Learned estimates of DFT results for known or invented materials.

formula	symmetry	theory	FM stabilisation energy against the most favourable competing order [meV per magnetic atom]
FeCuO4	C2/c, no. 15	ML-r2SCAN+U+rVV10	-76
CuBa3O4	P-4	ML-r2SCAN+U	-4
Al4Fe4Sr4Ag8As11P	Cmm2, no. 35	ML-r2SCAN meta-GGA	-309
Ni5ScLa3Ge12	Pnma, no. 62	ML-r2SCAN meta-GGA	0
V5La2Sb3	P6mm, no. 183	ML-r2SCAN+rVV10	-45
Cd8Ca8Y7Ru8O48B	P1, no. 1	ML-HSE06 hybrid DFT	-14
V2CrNaO7	C2, no. 5	ML-r2SCAN meta-GGA	0
Pd2VNb	Pm-3m, no. 221	ML-r2SCAN meta-GGA	-63